These calculated values have been blurred a little, so none is exact

| crystal | space group | case | functional | remark | result |
|---|---|---|---|---|---|
| monoclinic hafnium(IV) oxide | - | substitutional tin impurity at the hafnium site adjacent to the oxygen self-interstitial | approximate HSE06 | the host may rearrange around Sn_Hf–O_i(-4) | association energy for (Sn(Hf)-O(i))′′′′ from Sn(Hf)′′ + O(i)′′ (isolated defects minus complex) 0.04 eV |
| SiC | P63mc | H migration by the interstitial mechanism, 4H, charge +1 | approximate r2SCAN | - | migration barrier within the (0 0 1) plane 0.84 eV |